# Machine-learning estimates for real and hypothetical materials

Calculations on Al16Ba3La2Sc3 [Pnnm, No. 58] with ML-r2SCAN yield a mean interband ε2 from 800 to 2500 nm of 38.2.
With ML-r2SCAN, we obtain for Sb3Se4Y8 [C2/m, No. 12] a mean interband ε2 from 800 to 2500 nm of 20.2.
Calculations on AsN2PTi4 [P42/mcm, No. 132] with ML-r2SCAN yield a mean interband ε2 from 800 to 2500 nm of 40.2.
With ML-r2SCAN, we obtain for Ni6Ru4Si8Y3Zn3 [Cm, No. 8] a mean interband ε2 from 800 to 2500 nm of 33.8.
With ML-r2SCAN, we obtain for HfZrCu2 [P4/mmm] a mean interband ε2 from 800 to 2500 nm of 38.0.
With ML-r2SCAN, we obtain for Ta4TeW5 [P4/mmm, No. 123] a mean interband ε2 from 800 to 2500 nm of 42.7.
With ML-r2SCAN, we obtain for Ag2Ga2La5 [Cmce, No. 64] a mean interband ε2 from 800 to 2500 nm of 43.9.
Calculations on FrNb8O10 [I41/amd, No. 141] with ML-r2SCAN yield a mean interband ε2 from 800 to 2500 nm of 13.0.